Neural-network predictions:

Calculations on a-GeSbTeSe (atomic ratio Ge:Sb:Te:Se = 16:12:44:28) with ML-r2SCAN (remark: a learned potential made the glass) yield a static dielectric constant ε0 of 22.2.
Calculations on a-GeSiSe (atomic ratio Ge:Si:Se = 20:25:55) with ML-r2SCAN (remark: a learned potential made the glass) yield a static dielectric constant ε0 of 10.1.